Machine-learning estimates, not calculations

When Sc migration by the interstitial mechanism in HfO2 (Pca21) (polar orthorhombic, charge +3) is calculated with ML-estimated HSE06, the migration barrier is 2.53 eV.
We ran ML-HSE06 on a Cu interstitial defect complexed with a Cu interstitial defect (Cu$_\text{i}$–Cu$_\text{i}$) in 4H-SiC (P6$_{3}$mc) (remark: shallow levels aren't counted) and found that its (0/2+) CTL above the VBM is 1.98 eV.